Surrogate-model predictions for possibly hypothetical materials (not simulated directly)

Q: What does ML-r²SCAN give for the (332) Ir1 Li1 Sn4 surface [I4/mcm]?
A: The γ_surf is 0.71 J/m².